All values below are estimates from a machine-learned model of what the named method would give, not calculations or measurements. Some random noise has been added.

Note that the surrogate HSE06 incremental interstitial binding energy for the defect in silicon made by adding interstitial Mn to a single Mg3V defect (remark: all defects neutral) is 2.3 eV.
In surrogate r2SCAN, the segregation energy (final minus initial energy as the dopant leaves the semiconductor interior for the best interface site) associated with Au at an interstitial site at the interface that Si(111) forms with Er (remark: an idealized interface) is about -3.3 eV.
Surrogate r2SCAN+rVV10 puts the separation energy per unit area (after relaxation, impurity kept on the side that minimizes the energy) for the Sc(0001)-on-MgAl2O4(001) interface carrying 7.7e14 O atoms per square centimetre (remark: this method failed a lab check: a work of adhesion's change between two substrates) at 1.5 J m⁻².
We report the surrogate HSE06 binding energy Eb (positive means attraction) for neutral defects for a chlorine–hydrogen defect pair (Clᵢ–Hᵢ) in 4H-carborundum (P6₃mc) as 3.3 eV.
For a substitutional P impurity at the Si site neighboring a substitutional Ba impurity at the Si site (P_Si–Ba_Si) in 4H-SiC, the association energy (neutral defects, energy released on pairing) at the surrogate HSE06 level of theory is 2.48 eV.
The interface segregation energy (referenced to the dopant inside the semiconductor, negative if the best interface site attracts it) obtained with surrogate r2SCAN for a single Nb interstitial where Yb meets Si(111) (remark: an idealized interface) is -1.25 eV.
The surrogate r2SCAN+rVV10 data give the interfacial work of separation (both surfaces relaxed, impurity retained by the one that binds it more strongly) for a layer of Sb(0001) on a substrate of MoO2(010) with F at a coverage of 0.43 ML sandwiched between them (remark: this method has passed no lab check, and failed one on pairs that react) as 0.3 J m⁻².
When a Fe atom occupying a Zn lattice site neighboring a Cr atom occupying a Zn lattice site in zinc oxide (ZnO) is treated with surrogate HSE06, the binding energy (positive if they attract) (between neutral defects) is 0.6 eV.
For the binding energy (positive if they attract) (between neutral defects) of Re on Si's site next to Zr on Si's site in diamond cubic Si (Fd-3m), surrogate HSE06 yields about 1.6 eV.
For a system consisting of Mg on the Si sublattice at an interface site in the NbB2/Si(110) stack (remark: an idealized interface), the surrogate r2SCAN segregation energy (best interface site versus semiconductor bulk, negative values favour pile-up) is -3.78 eV.
This section concerns the Mg(0001)/Ti-terminated Ti2GaC(0001) boundary decorated with 1.00 ML of Mn (remark: not checked against measurements), whose relaxed work of separation (cost per unit area of detaching the film, with the impurity on the more favourable face) in surrogate r2SCAN is about 3.0 J m⁻².
In this work, the interfacial work of separation (both surfaces relaxed, impurity retained by the one that binds it more strongly) for the Pd(111)/La2O3(0001) stack with Al impurities at 1.9e14 cm⁻² between the layers (remark: this method failed a lab check: a work of adhesion's change between two substrates) at the surrogate r2SCAN+rVV10 level is 1.57 J m⁻².
Density functional theory with surrogate HSE06 puts the binding energy E_b (energy cost of separating the pair) for neutral defects for the Cr_Sn-Nb_Sn associate in rutile SnO2 at 1.97 eV.
Estimated binding energy E_b for neutral defects (isolated defects minus complex) for Sc at a substitutional site paired with vanadium at a substitutional site in Si (surrogate HSE06): about 3.11 eV.
In the case of the Ag(111)-on-Ti-terminated Ti2SC(0001) interface carrying N at 14.5 atoms per nm² (remark: not checked against measurements), the interfacial work of separation (both surfaces relaxed, impurity retained by the one that binds it more strongly) from surrogate r2SCAN is about 0.7 J m⁻².
The segregation energy per atom (most stable interface position minus a position inside the semiconductor) obtained with surrogate r2SCAN for the C49-TiSi2/Ge(001) interface with B occupying one Ge site (remark: an idealized interface) is about -0.8 eV.
With surrogate HSE06, the Eb (positive means attraction) for neutral defects for the Cu(i)–Hf(i) complex in Si is 1.0 eV.
